Estimated by a model fitted to DFT

Calculations on W migration by the vacancy mechanism in BeO (P63mc) (wurtzite, on Be's site, paired with a vacancy of Be, charge -2) with estimated r2SCAN yield an activation energy for migration of 2.53 eV.
With ML-predicted HSE06, we obtain for the Ta-on-Sn substitution with Ge occupying one Sn site as its nearest neighbour in α-SnO a binding energy (positive if they attract) (Fermi level at the conduction band's bottom) of 0.02 eV.
With surrogate HSE06, we obtain for a nearest-neighbor pair of tantalum substituting for hafnium and phosphorus in place of one hafnium atom in HfO2 (Pca21) (remark: shallow levels aren't counted) a ε(-4/-6) − E_V of 5.64 eV.
Calculations on Ta migration by the vacancy mechanism in SiC (F-43m) (3C, on Si's site, paired with a vacancy of Si, charge -2) with ML-predicted r2SCAN yield a kinetic barrier to long-range diffusion of 3.72 eV.
Calculations on strontium replacing a gallium atom paired with interstitial gallium in β-Ga2O3 with surrogate HSE06 yield a binding energy of the pair in charge state 0 of 0.74 eV.
Calculations on a single Ag atom replacing Al directly beside Be occupying one Al site in alpha-Al2O3 (R-3c) with surrogate HSE06 (remark: shallow levels aren't counted) yield a E_C − ε(0/-1) of 6.86 eV.
Calculations on vanadium interstitial migration in hexagonal La₂O₃ (3+ charge state) with ML-estimated DFT (r2SCAN) yield a migration barrier of 1.7 eV.
Calculations on the +1 state of the I_O–V_O complex in MgO (rock-salt) with estimated HSE06 yield a diffusion barrier of 4.61 eV.
With ML-HSE06, we obtain for a vacancy of Te next to a vacancy of Te in ZnTe (F-43m) a binding energy when E_F lies at mid-gap of 0.41 eV.
With estimated r2SCAN, we obtain for N_Ti–V_Ti pair in hcp Ti a migration barrier of 1.54 eV.
Calculations on interstitial palladium diffusion in ZnSe (F-43m) (zinc-blende, charge +1) with ML-HSE06 yield a long-range migration barrier of 0.24 eV.
With ML-predicted HSE06, we obtain for a single Sc atom replacing Al immediately neighbouring an extra Mn atom between lattice sites in wurtzite AlN (P63mc) a complex binding energy for total charge -1 of 0.65 eV.